Estimates, from a fitted model

Columns: ML-estimated elastic stiffness constant C33 [GPa]; ML-estimated volume per atom [Å^3]; ML-estimated polycrystalline bulk modulus [gigapascals]
rhombohedral Sb1 Se3 Tl3 (R3m, no. 160) | 30.9 29.5 19
CuNbO2 | 343 12.02 150
trigonal K₃AgW₂O₈ (potassium silver tungsten oxide) (P3̄m1, no. 164) | 67 16.67 42
NaDySe2 (R-3m) | 69 25.5 41
nickel dihydride | 221 5.85 140
Ta₀.₉₅Nb₀.₀₅O₁.₉₇ (tantalum niobium oxide) | 403 11.64 240
Mg₀.₉₅Mn₀.₀₅O₂H₂ | 49.8 8.17 42
ZnGe2 | 123 20.0 65
Mg₀.₀₅₆Hf₀.₀₅₆Al₀.₇₉₉₂Ga₀.₀₈₈₈N | 330 10.95 190
divanadium nitride | 479 10.57 260
Ge₀.₇Sn₀.₃ | 101 25.9 65